Estimates, from a fitted model

compound | ML-estimated fundamental band gap [eV]
Al<sub>0.06</sub>Ga<sub>0.94</sub>As is 1.49
Cu<sub>2</sub>GeS<sub>3</sub>SeZn (#8) is 1.96
MnSb6S8I4 is 1.55
Br<sub>0.5</sub>CGeH<sub>5</sub>I<sub>2.5</sub>N<sub>2</sub> is 2.01
NaGa<sub>0.52</sub>Al<sub>0.48</sub>Se<sub>2</sub> is 3.03
In<sub>2</sub>Na<sub>2</sub>Se<sub>6</sub>Si is 2.64
Zn<sub>0.98</sub>In<sub>0.02</sub>O is 3.24
HRbS is 4.42